Surrogate-model predictions

SiC, Zn_C bound to a nearest-neighbour C vacancy, q = -2, 3C by ML-estimated r2SCAN -> diffusion barrier 4.74 eV
α-quartz SiO2, nearest-neighbour pair of the N-on-O substitution and the Cu_i defect by ML-estimated HSE06 (remark: shallow levels aren't counted) -> transition level above valence band (0/-2) 6.98 eV
hexagonal La2O3 (space group P-3m1), substitutional Ca on the La sublattice beside Be in place of one La atom by surrogate HSE06 -> binding energy (positive if they attract) (Be_La(-2) + Ca_La(-1) → Be_La–Ca_La(-3)) -0.11 eV
wurtzite GaN, C on N's site next to Ti on Ga's site by ML-HSE06 (remark: shallow levels aren't counted) -> ε(+1/0) − E_V 0.11 eV
bixbyite Y2O3, Al_Y-Se_O complex by ML-estimated HSE06 (remark: shallow levels aren't counted) -> ε(-1/-2) above the valence band maximum 5.6 eV
bulk 2H-WS2, interstitial Cl atoms [-1] by ML-predicted r2SCAN -> migration barrier 0.92 eV
LiTaO3 (space group R3c), Sb migration by the interstitial mechanism, rhombohedral, charge -1 by ML-r2SCAN -> migration barrier 0.69 eV
wurtzite AlN, Cd_Al-Mn_Al pair by ML-estimated HSE06 (remark: shallow levels aren't counted) -> -1/-2 thermodynamic level (from VBM) 3.06 eV
HfO2 (space group P21/c), interstitial W atoms [+1], monoclinic by ML-r2SCAN -> migration barrier 2.97 eV
alpha-Al2O3 (space group R-3c), Li_Al-Mg_Al pair by surrogate HSE06 -> energy gain upon Li_Al(+1) + Mg_Al(-1) → Li_Al–Mg_Al(0) 0.76 eV
β-Ga2O3 (space group C2/m), F atom occupying an O site beside substitutional B on the Ga sublattice by estimated HSE06 -> binding energy evaluated at mid-gap 0.49 eV
diamond-cubic Ge, pair made of vanadium at an interstitial site and Ga at a substitutional site by ML-estimated HSE06 -> binding energy (positive if they attract) (between neutral defects) 1.18 eV
cubic Sc2O3 (space group Ia-3), Ga_O-Se_O pair by surrogate HSE06 (remark: shallow levels aren't counted) -> transition level above valence band (-1/-2) 4.82 eV
Hf0.5Zr0.5O2 in hafnia's polar orthorhombic form, with Hf and Zr in alternate (001) planes, W on Hf's site next to a vacancy of Hf by ML-HSE06 -> binding energy (positive if they attract) (Fermi level at the conduction band's bottom) -1.49 eV
rutile TiO2, nearest-neighbour configuration of Al on the Ti sublattice and the I_O substitutional defect by surrogate HSE06 -> Fermi-level-dependent binding energy at mid-gap 0.47 eV
CaF2, Ge_Ca–V_Ca complex with charge -2, fluorite-type by ML-HSE06 -> migration barrier 1.73 eV
orthorhombic Si2N2O, W on Si's site next to Y on Si's site by surrogate HSE06 -> binding energy of the complex formed via W_Si(-2) + Y_Si(-1) → W_Si–Y_Si(-3) -0.82 eV
crystalline InGaZnO4, with Ga and Zn ordered in rows, W_In-Li_i pair by estimated HSE06 -> binding energy (positive if they attract) (Fermi level at the valence band's top) -0.85 eV
quartz-type GeO2, Ca substituting for Ge next to a Zr atom occupying a Ge site by ML-estimated HSE06 (remark: shallow levels aren't counted) -> transition level below conduction band (+1/0) 4.61 eV
diamond cubic Si (space group Fd-3m), first-neighbour pair formed by one H atom in an interstitial position and the Se_Si substitutional defect by ML-HSE06 -> binding energy at E_F = mid-gap 1.44 eV
monoclinic ZrO2, Mn_Zr-Ni_Zr complex by surrogate HSE06 (remark: shallow levels aren't counted) -> depth of the 0/-1 level below the CBM 3.69 eV
wurtzite ZnO (space group P63mc), C on O's site next to interstitial Cu by ML-predicted HSE06 -> binding energy (positive if they attract) (C_O(-1) + Cu_i(+1) → C_O–Cu_i(0)) 1.24 eV
bulk 2H-MoS2, K_Mo-W_Mo pair by estimated HSE06 (remark: shallow levels aren't counted) -> transition level above valence band (-1/-2) 0.77 eV
HfSiO4 (space group I41/amd), Cl interstitial beside B replacing a Hf atom by surrogate HSE06 (remark: shallow levels aren't counted) -> transition level above valence band (+2/+1) 0.44 eV